Q: What does ML-DFT-r2SCAN give for trigonal SrAcAlO4 (strontium actinium aluminum oxide) in #156 (at T = 300 K)?
A: The tunnelling percent of conductivity is 14.8.